{"formula": "PtRu2Se5S", "sg": "Cc, No. 9", "xc": "ML-r²SCAN+rVV10", "shear modulus [GPa]": 62}
{"formula": "Ac2NBr3", "sg": "Ibam, No. 72", "xc": "ML-r²SCAN", "shear modulus [GPa]": 15.3}
{"formula": "barium tungsten phosphide (BaW2P2)", "sg": "I4/mmm, No. 139", "xc": "ML-r²SCAN", "shear modulus [GPa]": 45.8}
{"formula": "Hf-Au-Sn compound HfAuSn", "sg": "P3m1, No. 156", "xc": "ML-r²SCAN", "shear modulus [GPa]": 32.2}
{"formula": "tantalum nickel antimonide (Ta3Ni3Sb2)", "sg": "R32, No. 155", "xc": "ML-r²SCAN", "shear modulus [GPa]": 69}
{"formula": "Ag16Co3Al8LuPr2", "sg": "C222, No. 21", "xc": "ML-r²SCAN", "shear modulus [GPa]": 40.1}
{"formula": "Y-Mg-Ru compound YMgRu2", "sg": "I4_1/amd, No. 141", "xc": "ML-r²SCAN+rVV10", "shear modulus [GPa]": 43.3}
{"formula": "Cu6Se2S", "sg": "C2/m, No. 12", "xc": "ML-r²SCAN+rVV10", "shear modulus [GPa]": 18.4}
{"formula": "Y-V-Co compound YVCo3", "sg": "P4/nmm, No. 129", "xc": "ML-r²SCAN", "shear modulus [GPa]": 52}
{"formula": "AlSnGeBiO6", "sg": "P-1, No. 2", "xc": "ML-r²SCAN+U", "shear modulus [GPa]": 32.7}
{"formula": "Y4Si4NiB", "sg": "C2/m, No. 12", "xc": "ML-r²SCAN", "shear modulus [GPa]": 70}
{"formula": "In-Ga-Sn compound InGaSn", "sg": "Fmmm, No. 69", "xc": "ML-r²SCAN", "shear modulus [GPa]": 7.0}
{"formula": "Sr10Cs5Br2Cl2F21", "sg": "C2, No. 5", "xc": "ML-r²SCAN", "shear modulus [GPa]": 17.5}
{"formula": "La-Y-Ca compound LaYCa17", "sg": "R3m, No. 160", "xc": "ML-r²SCAN", "shear modulus [GPa]": 9.7}
{"formula": "Sn2Ir11WAl2B2", "sg": "P4/mmm, No. 123", "xc": "ML-r²SCAN", "shear modulus [GPa]": 139}
{"formula": "Hf-Mo compound HfMo5", "sg": "C2/m, No. 12", "xc": "ML-r²SCAN+D4", "shear modulus [GPa]": 103}
{"formula": "strontium zirconium vanadium oxide (Sr2Zr3V2O8)", "sg": "Fd-3m, No. 227", "xc": "ML-r²SCAN", "shear modulus [GPa]": 65}
{"formula": "Y2Tc3Ga", "sg": "Pm-3m", "xc": "ML-r²SCAN", "shear modulus [GPa]": 44.7}
{"formula": "Sr-Ag-Au compound SrAg3Au2", "sg": "P6/mmm, No. 191", "xc": "ML-PBEsol", "shear modulus [GPa]": 30.4}
{"formula": "Sb6Re6AlTi5", "sg": "P-62c, No. 190", "xc": "ML-r²SCAN", "shear modulus [GPa]": 77}
{"formula": "Ba-Ag-Co compound BaAg2Co3", "sg": "P2/c, No. 13", "xc": "ML-r²SCAN", "shear modulus [GPa]": 24.6}
{"formula": "Sn2Nb2GeSi", "sg": "Pmma, No. 51", "xc": "ML-r²SCAN", "shear modulus [GPa]": 87}
{"formula": "CaSi2Sb", "sg": "P-1, No. 2", "xc": "ML-r²SCAN", "shear modulus [GPa]": 25.4}
{"formula": "CuMnSrSb4S4", "sg": "P1, No. 1", "xc": "ML-r²SCAN", "shear modulus [GPa]": 16.7}
{"formula": "Y-Sc-V-Sn compound Y3Sc5VSn6", "sg": "R-3m, No. 166", "xc": "ML-r²SCAN", "shear modulus [GPa]": 46.0}
{"formula": "Y3CuAl3Ge2", "sg": "P-62m", "xc": "ML-r²SCAN", "shear modulus [GPa]": 57}
{"formula": "C14H20N2O2S", "sg": "P2_1, No. 4", "xc": "ML-r²SCAN+rVV10", "shear modulus [GPa]": 5.4}
{"formula": "Y-Ru-Cu compound Y8RuCu2", "sg": "C2/m, No. 12", "xc": "ML-r²SCAN", "shear modulus [GPa]": 24.6}
{"formula": "Nd4As4O11S", "sg": "I2_13, No. 199", "xc": "ML-r²SCAN+D4", "shear modulus [GPa]": 35.6}
{"formula": "Tb-Co-Mg compound TbCoMg2", "sg": "P2_1/m, No. 11", "xc": "ML-r²SCAN", "shear modulus [GPa]": 25.4}
{"formula": "Ca-Mg-Zr-Au compound Ca7Mg7ZrAu42", "sg": "Fm-3m, No. 225", "xc": "ML-r²SCAN", "shear modulus [GPa]": 21.9}
{"formula": "SnZrLa4Sr2O12", "sg": "R3, No. 146", "xc": "ML-r²SCAN", "shear modulus [GPa]": 47.3}